Machine-learning estimates, not calculations

Within estimated HSE06, Cd on Ga's site next to Mo on Ga's site in zinc-blende GaAs (F-43m) is found to have a pairing energy (Cd_{Ga}^- + Mo_{Ga}^0 -> (Cd_{Ga}-Mo_{Ga})^-, energy cost of separating the pair) of 0.09 eV.
Within ML-HSE06, Ca on In's site next to interstitial O in bixbyite In2O3 (Ia-3) is found to have a pairing energy (Ca_{In}^- + O_{i}^+ -> (Ca_{In}-O_{i})^0, energy cost of separating the pair) of 1.09 eV.
Within ML-predicted HSE06, N on C's site next to interstitial Mn in C (Fd-3m) is found to have a pairing energy (N_{C}^0 + Mn_{i}^+ -> (N_{C}-Mn_{i})^+, energy cost of separating the pair) of 2.96 eV.
O on C's site next to interstitial K in 4H-SiC (P63mc) was studied in estimated HSE06, where its pairing energy (O_{C}^+ + K_{i}^+ -> (O_{C}-K_{i})^2+, energy cost of separating the pair) equals 0.12 eV.
The Re_{Al}-Mg_{Al} complex in 2H-AlN was studied in ML-estimated HSE06, where its pairing energy (Mg_{Al}^- + Re_{Al}^2+ -> (Mg_{Al}-Re_{Al})^+, energy cost of separating the pair) equals 1.06 eV.
Within ML-HSE06, the Zr_{Si}-C_{Si} complex in β-Si3N4 is found to have a pairing energy (neutral defects, energy cost of separating the pair) of 0.73 eV.
Within ML-predicted HSE06, the Sr_{Hf}-In_{Hf} complex in polar orthorhombic HfO2 (Pca21) is found to have a pairing energy (In_{Hf}^- + Sr_{Hf}^0 -> (In_{Hf}-Sr_{Hf})^-, energy cost of separating the pair) of 0.46 eV.
Within ML-estimated HSE06, the Au_{Si}-Au_{Si} complex in diamond cubic Si (Fd-3m) is found to have a pairing energy (Au_{Si}^- + Au_{Si}^- -> (Au_{Si}-Au_{Si})^2-, energy cost of separating the pair) of 1.27 eV.